Surrogate-model predictions

With ML-HSE06, we obtain for Al on Si's site next to Be on Si's site in alpha-quartz SiO2 (P3221) (remark: shallow levels aren't counted) a transition level above valence band (0/-1) of 1.9 eV.
Calculations on the complex formed by a chlorine interstitial and a copper interstitial in elemental silicon (Si) with ML-HSE06 yield a binding energy (positive if they attract) (Cl_i(0) + Cu_i(0) → Cl_i–Cu_i(0)) of 0.88 eV.
With estimated HSE06, we obtain for Hf on Ga's site next to a vacancy of N in wurtzite GaN (P63mc) a binding energy (positive if they attract) (Hf_Ga(+1) + v_N(+1) → Hf_Ga–v_N(+2)) of -0.57 eV.
Calculations on the complex formed by phosphorus incorporated on the lanthanum sublattice and selenium incorporated on the oxygen sublattice in rhombohedral perovskite lanthanum aluminium oxide with surrogate HSE06 yield a binding energy (positive if they attract) (P_La(-3) + Se_O(0) → P_La–Se_O(-3)) of 1.19 eV.
Calculations on zirconium-vacancy-assisted migration of zirconium-site hafnium in tetragonal zirconium(IV) oxide (q=-4) with ML-estimated r²SCAN yield a migration barrier of 3.25 eV.
With ML-estimated HSE06, we obtain for the complex formed by molybdenum incorporated on the hafnium sublattice and zirconium incorporated on the hafnium sublattice in polar orthorhombic hafnium(IV) oxide (Pca2₁) (remark: shallow levels aren't counted) a transition level above valence band (0/-1) of 4.53 eV.
Calculations on N migration by the vacancy mechanism in SiC (F-43m) (3C, on C's site, paired with a vacancy of C, charge -1) with ML-predicted HSE06 yield a migration barrier of 3.86 eV.
Calculations on the complex formed by phosphorus incorporated on the zinc sublattice and a hydrogen interstitial in cubic zinc monosulfide with ML-estimated HSE06 yield a binding energy (positive if they attract) (between neutral defects) of 2.39 eV.
Calculations on the complex formed by carbon incorporated on the aluminum sublattice and manganese incorporated on the aluminum sublattice in aluminium nitride (AlN) with ML-HSE06 yield a binding energy (positive if they attract) (C_Al(+1) + Mn_Al(0) → C_Al–Mn_Al(+1)) of 0.49 eV.
With ML-r²SCAN, we obtain for titanium-vacancy-assisted migration of titanium-site antimony in rock-salt titanium(IV) carbide a migration barrier of 5.07 eV.
With estimated HSE06, we obtain for the complex formed by carbon incorporated on the oxygen sublattice and yttrium incorporated on the silicon sublattice in sinoite (disilicon dinitride oxide) (remark: shallow levels aren't counted) a transition level above valence band (+1/0) of 1.34 eV.
Calculations on interstitial antimony (Sbᵢ) diffusion in diamond-cubic carbon (q=+1) with surrogate r²SCAN yield a migration barrier of 4.91 eV.